ML estimates for known or invented materials (not simulated directly):

At the ML-r2SCAN meta-GGA level, Y4NiAu14 (space group P4/mnc) shows a longitudinal sound velocity of 3.31 km/s.
According to ML-r²SCAN+U, MnNbSiO6 (space group P42nm, no. 102) has a longitudinal sound velocity of 8.68 km/s.
At the ML-r2SCAN meta-GGA level, Ba2GePt (space group P42/m, no. 84) shows a longitudinal sound velocity of 2.74 km/s.
According to ML-r²SCAN+rVV10, Ba8Ca3Y4ScSe16 (space group P2/m) has a longitudinal sound velocity of 4.36 km/s.
At the ML-r2SCAN meta-GGA level, Lu2TiAl3 (space group P63/mmc, no. 194) shows a longitudinal sound velocity of 5.14 km/s.
According to ML-r²SCAN+rVV10, InGa4As5 (space group R3m) has a longitudinal sound velocity of 4.79 km/s.
At the ML-r²SCAN+rVV10 level, NbCl4F (space group P4cc, no. 103) shows a longitudinal sound velocity of 3.04 km/s.
At the ML-r2SCAN meta-GGA level, Fe2GaScS6 (space group C2/c, no. 15) shows a longitudinal sound velocity of 5.26 km/s.
According to ML-r²SCAN+U, In2TiPO6 (space group R3, no. 146) has a longitudinal sound velocity of 4.40 km/s.
At the ML-r2SCAN meta-GGA level, Sr2Au3Zn2 (space group C2/m, no. 12) shows a longitudinal sound velocity of 3.04 km/s.
At the ML-r²SCAN+rVV10 level, Ca3Ga2Bi4 (space group C2/m, no. 12) shows a longitudinal sound velocity of 2.93 km/s.
According to ML-r2SCAN meta-GGA, YCaPt4Fe2 (space group R-3m, no. 166) has a longitudinal sound velocity of 4.00 km/s.